These calculated values have been blurred a little, so none is exact

Calculations on Al on Ge's site next to Al on Ge's site in rutile GeO2 [P42/mnm] with approximate HSE yield a binding energy of the complex for Al_Ge⁰ + Al_Ge⁰ ⇌ (Al_Ge-Al_Ge)⁰ (positive if bound) of 0.36 eV. Calculations on Sn_In-Zn_In in c-In₂O₃ with approximate HSE yield a binding energy of the complex for E_F at the CBM (positive if bound) of 0.74 eV. With approximate HSE, we obtain for As_Ga-Be_Ga in GaAs a binding energy of the complex for As_Ga⁰ + Be_Ga⁻ ⇌ (As_Ga-Be_Ga)⁻ (positive if bound) of 0.38 eV. Calculations on Si on Hf's site next to W on Hf's site in monoclinic HfO2 [P21/c] with approximate HSE yield a binding energy of the complex for E_F at midgap (positive if bound) of 0.87 eV. With approximate HSE, we obtain for Nb_Zr-V_O in baddeleyite (ZrO₂) a binding energy of the complex for Nb_Zr⁺ + V_O²⁺ ⇌ (Nb_Zr-V_O)³⁺ (positive if bound) of 0.47 eV. Calculations on Al_Ga-V_Ga in monoclinic Ga₂O₃ with approximate HSE (remark: Al_Ga–v_Ga(+1) can rearrange into a lower defect; Al_Ga–v_Ga can rearrange into a lower defect; v_Ga(+1) can rearrange into a lower defect; the host may rearrange around v_Ga(+1); v_Ga can rearrange into a lower defect) yield a binding energy of the complex for Al_Ga⁰ + V_Ga⁺ ⇌ (Al_Ga-V_Ga)⁺ (positive if bound) of -0.63 eV. With approximate HSE, we obtain for N_O-Si_Al in sapphire (Al₂O₃) a binding energy of the complex for N_O⁻ + Si_Al⁺ ⇌ (N_O-Si_Al)⁰ (positive if bound) of 1.08 eV. Calculations on Mg_Si-V_O in alpha-quartz SiO₂ with approximate HSE yield a binding energy of the complex for Mg_Si⁻ + V_O²⁺ ⇌ (Mg_Si-V_O)⁺ (positive if bound) of 3.98 eV. Calculations on B_Ge-Sb_Si in zinc-blende Si₀.₅Ge₀.₅ (atomically ordered alloy) with approximate HSE yield a binding energy of the complex for E_F at the CBM (positive if bound) of 0.45 eV. With approximate HSE, we obtain for P_N-Si_Ga in GaN a binding energy of the complex for E_F at the VBM (positive if bound) of -0.03 eV. Calculations on La on Zr's site next to interstitial H in HfZrO4 [Pc] (an ordered alloy) with approximate HSE yield a binding energy of the complex for E_F at the CBM (positive if bound) of 0.78 eV. With approximate HSE, we obtain for Ga_Zn-Hf_In in ZnGaInO₄ [P2/m, monoclinic] (atomically ordered alloy) a binding energy of the complex for Ga_Zn⁺ + Hf_In⁺ ⇌ (Ga_Zn-Hf_In)²⁺ (positive if bound) of -0.83 eV. With approximate HSE, we obtain for Mg_Si-P_C in 4H-SiC [P6₃mc, hexagonal] a binding energy of the complex for Mg_Si⁰ + P_C⁺ ⇌ (Mg_Si-P_C)⁺ (positive if bound) of 0.41 eV. With approximate HSE, we obtain for Mg_B-V_B in h-BN (remark: Mg_B–v_B(-1) has rearranged away from the named sites; Mg_B–v_B can rearrange into a lower defect; v_B can rearrange into a lower defect) a binding energy of the complex for Mg_B⁰ + V_B⁻ ⇌ (Mg_B-V_B)⁻ (positive if bound) of 3.14 eV. With approximate HSE, we obtain for V_Zn-Hᵢ in ZnTe a binding energy of the complex for V_Zn²⁻ + Hᵢ⁺ ⇌ (V_Zn-Hᵢ)⁻ (positive if bound) of 1.45 eV. Calculations on Cl_S-Cl_S in tungstenite (WS₂) [P6₃/mmc, hexagonal] with approximate HSE (remark: Cl_S–Cl_S(+2) has its parts in two layers) yield a binding energy of the complex for Cl_S⁺ + Cl_S⁺ ⇌ (Cl_S-Cl_S)²⁺ (positive if bound) of 0.2 eV. Calculations on P_Si-V_Hf in zircon-type HfSiO₄ with approximate HSE (remark: the host may rearrange around P_Si–v_Hf(+2); P_Si–v_Hf can rearrange into a lower defect; the host may rearrange around v_Hf(+1)) yield a binding energy of the complex for P_Si⁺ + V_Hf⁺ ⇌ (P_Si-V_Hf)²⁺ (positive if bound) of 0.26 eV. With approximate HSE, we obtain for Si_Sc-V_O in bixbyite Sc₂O₃ a binding energy of the complex for E_F at midgap (positive if bound) of 0.66 eV. Calculations on a vacancy of O next to a vacancy of O in wurtzite BeO [P63mc] with approximate HSE yield a binding energy of the complex for V_O⁰ + V_O⁰ ⇌ (V_O-V_O)⁰ (positive if bound) of -0.02 eV. With approximate HSE, we obtain for As on C's site next to Si on C's site in C [Fd-3m] a binding energy of the complex for E_F at the CBM (positive if bound) of -0.57 eV. With approximate HSE, we obtain for Na_Zn-V_Zn in ZnO (remark: the host may rearrange around Na_Zn–v_Zn(0); a level of Na_Zn may be missing) a binding energy of the complex for neutral defects (positive if bound) of 1.54 eV. With approximate HSE, we obtain for Y_Al-Zr_Al in AlN a binding energy of the complex for Y_Al⁰ + Zr_Al⁺ ⇌ (Y_Al-Zr_Al)⁺ (positive if bound) of 0.01 eV. With approximate HSE, we obtain for Mg_Si-Ti_Si in beta-Si₃N₄ [P6₃/m, hexagonal] a binding energy of the complex for Mg_Si⁰ + Ti_Si⁰ ⇌ (Mg_Si-Ti_Si)⁰ (positive if bound) of 0.49 eV. Calculations on Ag_Si-Hᵢ in Si with approximate HSE yield a binding energy of the complex for neutral defects (positive if bound) of 1.7 eV. With approximate HSE, we obtain for N_O-Hᵢ in cuprite (Cu₂O) a binding energy of the complex for E_F at the VBM (positive if bound) of 1 eV. Calculations on Al_La-Ge_La in hexagonal La₂O₃ [P-3m1, trigonal] with approximate HSE yield a binding energy of the complex for neutral defects (positive if bound) of 0.2 eV. Calculations on Nb_W-O_Se in 2H-WSe₂ [P6₃/mmc, hexagonal] with approximate HSE yield a binding energy of the complex for Nb_W⁻ + O_Se⁰ + h⁺ ⇌ (Nb_W-O_Se)⁰ (positive if bound) of 0.43 eV. With approximate HSE, we obtain for Nb_Sn-V_Sn in rutile SnO₂ [P4₂/mnm, tetragonal] (remark: Nb_Sn–v_Sn can rearrange into a lower defect; v_Sn(-4) may not be converged; v_Sn can rearrange into a lower defect) a binding energy of the complex for Nb_Sn⁺ + V_Sn⁴⁻ ⇌ (Nb_Sn-V_Sn)³⁻ (positive if bound) of 3.26 eV. Calculations on Li_Mg-Na_Mg in MgO with approximate HSE yield a binding energy of the complex for E_F at midgap (positive if bound) of -0.4 eV. Calculations on La_Sr-La_Sr in antiferrodistortive TiSrO₃ with approximate HSE (remark: sensitive to the host's soft mode; the perfect host can distort, which the reference lacks) yield a binding energy of the complex for La_Sr⁺ + La_Sr⁺ ⇌ (La_Sr-La_Sr)²⁺ (positive if bound) of -0.2 eV. With approximate HSE, we obtain for Ag_Cd-P_Te in CdTe a binding energy of the complex for Ag_Cd⁰ + P_Te⁻ ⇌ (Ag_Cd-P_Te)⁻ (positive if bound) of -0.33 eV. With approximate HSE, we obtain for Nb_Mo-Hᵢ in 2H-MoS₂ [P6₃/mmc, hexagonal] a binding energy of the complex for neutral defects (positive if bound) of 1.61 eV.